We used a machine-learned model to estimate what the named method would give for every value below; these are not calculations or measurements. Some random noise has been added.

The binding energy (positive if they attract) (between neutral defects) obtained with ML-HSE06 for the (Mn_Si + Br_Ge) complex in zinc-blende Si0.5Ge0.5 (alloy with ordered site occupancy) is about 2.0 eV.
Checked the ML-HSE06 E$_{bind}$ (isolated defects minus complex) for neutral pair from neutral constituents for the $\mathrm{C_{Ge}}$–$\mathrm{Cr_{Ge}}$ center in diamond-cubic germanium (Fd$\bar{3}$m, no. 227) and got about 1.1 eV.
Estimated trapping energy (energy released when the neutral cluster binds one more neutral interstitial) for the H interstitial trapped by the vacancy-centred SnV cluster in Si (ML-HSE06): 2.3 eV.
In ML-HSE06, the stepwise interstitial binding energy associated with Zn at an interstitial site attached to a dopant-vacancy complex of composition Zn4V in α-germanium (remark: all defects neutral) is 2.97 eV.
Q: What is the ML-HSE06 binding energy Eb (> 0 is attractive) for neutral pair from neutral constituents for a hafnium dopant on a silicon site paired with the tungsten interstitial (Hf_{Si}–W_{i}) in zinc-blende Si0.5Ge0.5 (F-43m, ordered alloy)? A: 1.3 eV.
ML-HSE06 predicts the Eb for neutral pair from neutral constituents (energy released on pairing) for a complex of an interstitial Ta atom and a substitutional Cd impurity in silicon (Si) to be about 1.9 eV.
Entry for Al on Ge's site next to interstitial Al in diamond-cubic Ge (Fd-3m): ML-HSE06 E_bind (positive means attraction) for neutral pair from neutral constituents = 1.4 eV.
The ML-HSE06 prediction for the interstitial binding energy (relative to the existing neutral cluster and a distant neutral interstitial, positive if bound) of a vacancy decorated with two Al on adjacent substitutional sites in diamond cubic elemental silicon with one Pt atom in an interstitial position attached is 4.1 eV.
With exchange and correlation described by ML-HSE06, the binding energy (positive if they attract) (between neutral defects) for the Ni_i–Va_Ge pair in zinc-blende SiGe (an ordered alloy) is 2.86 eV.
Here the E_bind (neutral defects, energy released on pairing) for the Pd_{i}–Se_{Si} pair in zinc-blende Si0.5Ge0.5 (ordered arrangement of the alloy atoms) is given by ML-HSE06 as 0.8 eV.
The association energy (neutral pair from neutral constituents, energy released on pairing) for a substitutional cobalt impurity at the silicon site neighboring a substitutional palladium impurity at the germanium site (Co(Si)–Pd(Ge)) in zinc-blende SiGe (ordered alloy phase), according to ML-HSE06, is about -0.2 eV.
Density functional theory with ML-HSE06 puts the attachment energy (one extra neutral interstitial joining a neutral cluster, positive if bound) for the Au_i defect attached to the Zn4V complex in diamond-cubic Ge (Fd-3m) at 3.7 eV.
Checked the ML-HSE06 stepwise interstitial binding energy for α-germanium containing an extra Ag atom between lattice sites attached to a dopant-vacancy complex of composition N4V (remark: all defects neutral) and got 1.97 eV.
The E_bind (neutral pair from neutral constituents, energy cost of separating the pair) obtained with ML-HSE06 for a pair made of interstitial titanium and arsenic at a substitutional site in elemental silicon is about 0.5 eV.
For reference, the ML-HSE06 binding energy of the complex for neutral pair from neutral constituents (positive = bound) for a substitutional Ta impurity paired with a Ti interstitial (Ta(Si)–Ti(i)) in silicon-I is 1.7 eV.
For the neutral-interstitial binding energy of the complex formed when an interstitial S atom joins a vacancy whose nearest neighbours include two Se in diamond cubic Si, ML-HSE06 yields 4.1 eV.
The entry for substitutional Zr paired with substitutional Ba in diamond-cubic Ge records the ML-HSE06 E_bind (positive means attraction) for neutral defects as 2.2 eV.
For an interstitial Ni atom held at a vacancy with three Be on neighbouring lattice sites in diamond-cubic Ge (No. 227), the incremental binding energy (separate cluster and interstitial minus the combined complex, all neutral) at the ML-HSE06 level of theory is 1.6 eV.
